orthorhombic AlMgKF$_{6}$ (space group Imma); ML-r2SCAN; hole eff. mass 9 m_e
trigonal TiPoP$_{2}$O$_{8}$ (space group P-3m1); ML-r2SCAN; hole eff. mass 4 m_e
TiBr2Cl2 (space group Cmmm); ML-r2SCAN+rVV10; hole eff. mass 1.2 m_e
triclinic C$_{18}$H$_{12}$Cl$_{2}$As$_{2}$O$_{4}$ (space group P-1); ML-r2SCAN+rVV10; hole eff. mass 8 m_e
monoclinic RbEuSe$_{2}$O$_{8}$ (space group C2/m); ML-r2SCAN; hole eff. mass 9 m_e
RbTl2BiBr6 (space group Pm); ML-r2SCAN+rVV10; hole eff. mass 1.6 m_e
monoclinic CuAlGeSbO$_{6}$ (space group Cc); ML-r2SCAN+rVV10; hole eff. mass 6 m_e
YSc13Si2O25 (space group P21/c); ML-r2SCAN; hole eff. mass 6 m_e
triclinic WCo$_{2}$Mg$_{2}$O$_{8}$ (space group P-1); ML-r2SCAN+U; hole eff. mass 5 m_e
tetragonal Pt$_{8}$Cu$_{2}$Ca$_{3}$O$_{21}$ (space group I4/m); ML-r2SCAN+U; hole eff. mass 7 m_e
orthorhombic Bi$_{4}$Sr$_{2}$K$_{3}$FrSe$_{10}$ (space group Pnma); ML-r2SCAN+rVV10; hole eff. mass 1.3 m_e
orthorhombic ZrZnCs$_{2}$O$_{4}$ (space group Pmc2$_{1}$); ML-r2SCAN; hole eff. mass 5 m_e
Sn3ZnUS6 (space group R-3c); ML-r2SCAN+rVV10; hole eff. mass 2.3 m_e
monoclinic Zn$_{2}$La$_{2}$O$_{5}$ (space group C2/c); ML-r2SCAN; hole eff. mass 1.4 m_e
monoclinic C$_{13}$H$_{19}$Ti$_{3}$O$_{5}$ (space group P2$_{1}$); ML-r2SCAN+rVV10; hole eff. mass 18 m_e
triclinic MgHf$_{2}$NaSbO$_{7}$ (space group P1); ML-r2SCAN; hole eff. mass 2.9 m_e
triclinic C$_{9}$H$_{9}$ClN$_{2}$O$_{4}$ (space group P-1); ML-r2SCAN+rVV10; hole eff. mass 9 m_e
CuB2PtO6 (space group Pmn21); ML-r2SCAN; hole eff. mass 4 m_e
RbHSe (space group Cm); ML-r2SCAN+rVV10; hole eff. mass 1.9 m_e
AgKS$_{3}$U (space group Cmcm); ML-r2SCAN+rVV10; hole eff. mass 5 m_e
monoclinic Cr$_{2}$K$_{3}$P$_{3}$O$_{12}$ (space group P2$_{1}$/c); ML-r2SCAN+rVV10; hole eff. mass 21 m_e
triclinic AgSn$_{2}$RbF$_{8}$ (space group P-1); ML-r2SCAN+U+rVV10; hole eff. mass 6 m_e
monoclinic MnCsSbO$_{4}$ (space group P2$_{1}$/m); ML-r2SCAN; hole eff. mass 13 m_e
La4Rh3AuC2O15 (space group R3m); ML-r2SCAN; hole eff. mass 7 m_e
triclinic BiSbSe$_{4}$ (space group P-1); ML-r2SCAN+rVV10; hole eff. mass 1.0 m_e
orthorhombic Mo$_{3}$V$_{2}$AlLi$_{6}$O$_{12}$ (space group Cmmm); ML-r2SCAN+U; hole eff. mass 5 m_e
Na3MoO4I (space group P4/nmm); ML-r2SCAN; hole eff. mass 4 m_e
tetragonal Fe$_{2}$La$_{2}$BaO$_{7}$ (space group P4$_{2}$/mnm); ML-r2SCAN+U; hole eff. mass 1.6 m_e
ZnMnP2O7 (space group P-1); ML-r2SCAN+U; hole eff. mass 17 m_e
orthorhombic SnK$_{2}$SeS (space group Imm2); ML-r2SCAN+rVV10; hole eff. mass 0.6 m_e
rhombohedral Ba$_{2}$AcGe$_{2}$RhF$_{18}$ (space group R-3m); ML-r2SCAN; hole eff. mass 34 m_e
triclinic strontium tungstate (space group P-1); ML-r2SCAN; hole eff. mass 8 m_e